Predictions of a model fitted to DFT for real and hypothetical materials:

Calculations on the amorphous ZrO$_{2}$/crystalline Sc interface with ML-DFT-r2SCAN (remark: a learned potential made the glass) yield a unrelaxed work of separation of 5.22 J/m². With ML-r2SCAN+rVV10, we obtain for In1 Ir1 Rh1 Zn1(100) surface (No. 216) a work function of 4.34 eV.